# ML estimates

Formula & Symmetry & Method & Formation energy [eV/atom] \\
\hline
BaMnSrY & No. 99 & ML-r2SCAN meta-GGA & 0.10 \\
Br$_{10}$CaCuMnRb$_4$ & No. 15 & ML-r2SCAN+U+rVV10 & -1.66 \\